These calculated values have been blurred a little, so none is exact

With approximate r2SCAN, we obtain for migration of interstitial palladium in YF3 (Pnma) (orthorhombic, charge +2, unpaired electrons: 2) (remark: If the spin changes on the way, to 0 unpaired electrons, the barrier in HSE06 could be as low as 1.63 eV) an energy barrier for diffusion (excluding formation) (along [0 1 0]) of 1.62 eV.
With approximate r2SCAN, we obtain for mobile interstitial Zn carrying total charge 0 in AlN (P63mc) (wurtzite) a long-range migration barrier (within the (0 0 1) plane) of 0.62 eV.